The following values are all machine-learning estimates of the named functional's results, rather than calculations or measurements. Some random noise has been added.

Applied to interstitial Cu at the plane of contact between Bi and SiGe(001) (remark: an idealized interface), estimated DFT-r2SCAN gives the minimum segregation energy (interface minus semiconductor interior, at the most favourable site) as about -0.5 eV.
What does estimated DFT-r2SCAN give for the interface segregation energy of Se on a host lattice site placed at the HfOs (relaxed from COD 1523505)-on-Si(110) interface (remark: an idealized interface)? -2.1 eV.
This section concerns the Li (bcc)/Ge(110) interface with B occupying one Ge site (remark: an idealized interface), whose best-site segregation energy in estimated DFT-r2SCAN is -0.5 eV.
Going by estimated DFT-r2SCAN, the minimum segregation energy (interface minus semiconductor interior, at the most favourable site) for the LaH2/Si(111) heterointerface hosting one Ag atom in an interstitial position (remark: an idealized interface) should be -0.57 eV.
Result for interstitial Pd placed at the ScSb-on-Ge(001) interface (remark: an idealized interface), estimated DFT-r2SCAN level, solute segregation energy (energy with the dopant at its preferred interface site less that with it in the semiconductor): -1.9 eV.
